Machine-learning estimates, not calculations

monoclinic HfO2 (space group P21/c, No. 14), Fe_i-Al_Hf
functional: surrogate DFT-HSE06
remark: shallow levels aren't counted
transition level above valence band (+2/+1): 2.2 eV